A fitted model's guesses (not first-principles results).

With ML-r2SCAN meta-GGA, we obtain for amorphous Y55Al37Hf8 oxide (remark: a learned potential made the glass) a dielectric constant κ (static) of 15.2.